# Machine-learning estimates for known or invented materials (not calculations)

Formula & Space group & Method & Predicted lowest direct bandgap [eV] \\
\hline
MoMgLiO$_4$F & Pna2$_1$ & ML-hybrid DFT (HSE06) & 5.90 \\
Ti2(CN2)F6 & Cc & ML-DFT (r2SCAN) & 2.60 \\
Sn$_2$LiF$_5$ & I4/mcm & ML-r2SCAN+rVV10 & 3.91 \\
Sc2SeO6 & Pbcn & ML-hybrid DFT (HSE06) & 4.68 \\